Estimates, from a fitted model

The ML-estimated ionization energy IE of ZrS<sub>1.1</sub>Se<sub>0.9</sub> is 6.70 electron volts (room temperature).

It is known that SnH5CCl3N2 has an ML-estimated IP of 8.20 electron volts.